Estimates for ideal, clean interfaces

ZnCl₂(100)/monoclinic BiVO₄(110) was studied in estimated r2SCAN+rVV10, where its work of interfacial separation equals 0.7 J/m^2. Zr(0001) on Al-ended AlB2(0001) (aluminium diboride structure) was studied in estimated r2SCAN+rVV10 (remark: this method has passed no lab check, and failed one on pairs that react), where its work of separation (WoS) equals 3.8 J/m^2.